Neither calculated nor measured, every value below is a machine-learned model's estimate of what the named method would find. Some random noise has been added.

The entry for an interstitial Ta atom with an extra C atom between lattice sites as its nearest neighbour in zinc-blende CdTe records the ML-predicted HSE06 binding energy (neutral pair relative to its separate neutral parts, positive if bound) as about 4.27 eV.
Using ML-predicted HSE06, we find that the pairwise binding energy for the Ag interstitial and N substituting for O on neighbouring sites in Sc2O3 (remark: all defects neutral) is 3.5 eV.
Here the pairwise binding energy for substitutional P on the Zr site with the S_O substitutional defect as its nearest neighbour in ZrO2 (P21/c) (remark: all defects neutral) is given by ML-predicted HSE06 as 0.5 eV.
For a pair of adjacent defects in rhombohedral LaAlO3 comprising Zn at an interstitial site and the Zr_i defect, we find the ML-predicted HSE06 association energy (energy released on pairing, with all species neutral) to be 0.9 eV.
At the ML-predicted HSE06 level, the pair binding energy for AlAs (F-43m) with P substituting for Al sitting right next to Ba occupying one Al site (remark: all defects neutral) is 1.9 eV.
The defect-pair binding energy that ML-predicted HSE06 assigns to the first-neighbour pair formed by the vanadium-on-Ga substitution and a single Sb atom replacing As in zinc-blende GaAs (remark: all defects neutral) is 0.5 eV.
As for the H_i defect adjacent to a single Ni interstitial in cubic BN, the complex binding energy (sum of the two neutral formation energies minus that of the neutral pair) with ML-predicted HSE06 comes out at about 2.5 eV.
Note that the ML-predicted HSE06 association energy (energy released on pairing, with all species neutral) for the nearest-neighbour configuration of Cr occupying one Sn site and the Ru-on-Sn substitution in SnO (P4/nmm) is about 1.21 eV.
